Estimated by a model fitted to DFT

Formula; System; Functional; Binding energy of the neutral pair [eV]
4H-SiC; nearest-neighbor pair of a Cr_i interstitial and C substituting for Si; surrogate HSE06; 1.71